Estimates from a network trained on simulations for possibly hypothetical materials

ML-r²SCAN+rVV10 run on RaCaZnP2(1 0 0) (space group Cmc21), from the bulk band edges finished: IP = 3.50 eV
ML-DFT-r2SCAN run on La2BaTiO6(1 0 -1) (space group P21/c), from the bulk band edges finished: IP = 4.93 eV
ML-DFT-HSE06 run on Cu[C(OH)4]Br(0 0 1) (space group P4/n), from the bulk band edges finished: IP = 7.43 eV
ML-DFT-r2SCAN run on copper(III) fluoride(2 1 0) (space group Fm-3m), from the bulk band edges finished: IP = 9.93 eV
ML-DFT-HSE06 run on Cu2MgSnTe4(1 2 0) (space group Pmn21), from the bulk band edges finished: IP = 5.30 eV
ML-DFT-HSE06 run on hydronium bisulfate(1 0 0) (space group P212121), from the bulk band edges finished: IP = 9.23 eV
ML-r²SCAN+rVV10 run on Sc(NO3)(OH)2 (space group P21), (102) surface, from the bulk band edges finished: IP = 7.85 eV
ML-DFT-HSE06 run on Y(OH)2F (space group P21/m), (10-1) surface, from the bulk band edges finished: IP = 7.31 eV